Values estimated by a neural network for known or invented materials (not simulated directly).

Zr2Pd on N-terminated diamond(001) / ML-r2SCAN meta-GGA / interface energy: 1.28 J/m^2
hexagonal carbon (C) (P6_3/mmc), dilute Ir impurity / ML-r2SCAN+rVV10 / ΔH_sol (elemental solute reference): 5.61 eV
junction between β-Al1.5In0.25Ga0.25O3 and β-Al1.25In0.25Ga0.5O3 grown on β-AlGaO3(010) / an ML model of a dielectric-dependent hybrid+SOC (remark: this method failed a lab check) / barrier height for holes going from β-Al1.5In0.25Ga0.25O3 to β-Al1.25In0.25Ga0.5O3: -0.06 eV
rhombohedral Ba2ZnN (R-3) / ML-r2SCAN meta-GGA / B_0: 25.1 GPa
monoclinic Y5Ru4Si14 (P2_1/c) / ML-r2SCAN meta-GGA / shear modulus μ: 79 GPa
tetragonal ordered Mg0.5Cd0.5SnP2 (I-4), aluminum replacing tin / ML-HSE06 hybrid DFT (remark: further charges may be stable) / (0/−1) defect level above the top of the valence band: 0.04 eV
junction between BaxCa1−xTiO3 (x = 0.5) and CaTixGe1−xO3 (x = 0.75) grown on SrTiO3(001) / an ML model of a dielectric-dependent hybrid+SOC (remark: this method failed a lab check) / barrier height for holes going from Ba0.5Ca0.5TiO3 to CaTi0.75Ge0.25O3: 0.29 eV
orthorhombic Y4AgGa3 (Amm2), (1 1 1) slab / ML-r2SCAN meta-GGA / adsorption energy of CO calculated with the r²SCAN functional: -1.96 eV
cubic beryllium selenide (BeSe) (F-43m), oxygen replacing selenium / ML-DD-RSH-CAM (remark: further charges may be stable) / (0/−1) defect level above the top of the valence band: 3.40 eV
Li3MnB3N3O3 (Pm) / ML-r2SCAN meta-GGA / ion-clamped dielectric constant (r²SCAN): 4.42
monoclinic Ti6Ga2Ge4C3 (C2/c), (0 0 1) slab / ML-r2SCAN meta-GGA / surface formation energy: 1.29 J/m^2
Ti3Fe4P4 (P-4m2) / ML-r2SCAN meta-GGA / Drude plasma frequency: 1.80 eV